Estimates, from a fitted model

compound | ML-estimated highest zone-center phonon frequency [cm^-1]
Ge$_{0.04}$C$_{0.96}$ 1375
Ti$_4$O$_9$ (titanium oxide) 826
Bi$_2$Cl$_9$K$_3$ (No. 62) 277
Li$_2$GeTeW$_2$O$_{12}$ 944
CrAg(PTe$_3$)$_2$ 431
Rb$_2$Mn(CO$_3$)$_2$ 1440
CsTiNO 895
As$_{0.36}$Mg$_2$O$_7$P$_{1.64}$ 1219
Gd$_{3.8}$Nd$_{0.2}$Ti$_3$O$_{12}$ (gadolinium neodymium titanium oxide) 759
GaGeSe 316
HoGeO$_3$ (No. 185) 778
HfNF 710
Nd$_5$In$_3$MoIr$_3$O$_{21}$ 766
CrC$_2$ (chromium carbide) 1144
ZnIn4Ga2S10 396
Na0.85Li0.15Cl 227
NaNd$_2$MoO$_6$ (sodium neodymium molybdenum oxide) 721
Rb$_{0.98}$Ca$_{0.02}$Zn$_{0.01}$FeCo$_{0.02}$S$_{1.98}$ 414
Sc$_2$ZnPtO$_6$ (scandium zinc platinum oxide) 685
Sm$_4$Ta$_{12}$Si$_3$Se$_{24}$S$_6$ 477
BaY$_2$SiS$_6$ 534
Ba2NiSeO6 (R-3m) 793
Rb$_4$ZnP$_2$ (rubidium zinc phosphide) 396
CaGa$_2$As$_2$ (calcium gallium arsenide) 276
Li$_6$Si$_3$Br$_2$F$_{24}$ 784
Ce$_5$TlC$_2$Cl$_{10}$ 575
AlS (aluminum sulfide) 478
Nb$_3$Si$_2$ (niobium silicide) 471
Li2Zn(WO4)2 (P-1) 913
ZrIrSe$_4$ (zirconium iridium selenide) (No. 31) 262
Bi2SeO6 857
Na$_3$ZrCo$_6$C$_7$Au$_3$ 1106